Estimated by a model fitted to DFT

* P21/m HfTe3(001) on P6/mmm VB2(10-12): ML-predicted r2SCAN+rVV10 ideal work of separation (W_sep) 1.78 J/m²
* I41md NbAs(101)/C2/m Ni3Sn4(001) junction: ML-predicted r2SCAN+rVV10 ideal work of separation (W_sep) 2.19 J/m²